Sc3NbPd12 (Im-3m) | ML-r2SCAN | reflectance at 550 nm 61.7 %
Mg2 Ni2 Zn1 (No. 139) | ML-r2SCAN | shear wave velocity 2.79 km/s
Lu3Ga5O12 garnet, neutral V_{Lu}, Lu-rich | ML-r2SCAN | net moment change 1.77 μB
Co(0001)/Mo-terminated MoB2(0001) (rhombohedral MoB2 type) | ML-r2SCAN+rVV10 (remark: this method failed a lab check) | W_adh (upper limit 2 × metal surface energy) 4.92 J m-2